Estimates, from a fitted model

For each compound: ML-estimated modulus of compression [gigapascals]; ML-estimated average atomic volume [Å³ per atom]; ML-estimated Debye characteristic temperature [K]
TiZrMgC | 100, 16.54, 450
Ti<sub>1.5</sub>Li<sub>4.5</sub>AlSiC<sub>4</sub> | 100, 10.45, 720
Co<sub>2</sub>SnC (P6<sub>3</sub>/mmc) | 180, 12.01, 390
YTlO<sub>3</sub> | 150, 14.56, 350
Nb0.85Fe0.15 | 190, 16.99, 330
K<sub>2</sub>Mg(CS<sub>3</sub>)<sub>2</sub> | 17, 23.7, 230
Ba<sub>0.89</sub>La<sub>0.11</sub>FeO<sub>2.833</sub> | 130, 13.15, 420
SrCr2N4 | 100, 12.73, 460